According to ML-r2SCAN+rVV10, ordered Sr0.75Ca0.25S in P4/mmm, tetragonal has a predicted electronic band gap of 2.83 eV.
At the ML-r2SCAN+rVV10 level, C6H12Cl2N4NiO2 in P2_1/c, monoclinic shows a predicted electronic band gap of 2.65 eV.